- orthorhombic BaCdTe4Ti [Ama2]: ML-r²SCAN+rVV10 shear modulus G 10.8 GPa
- trigonal As2PdPtSb4Se5 [P-3m1]: ML-r²SCAN shear modulus G 26.6 GPa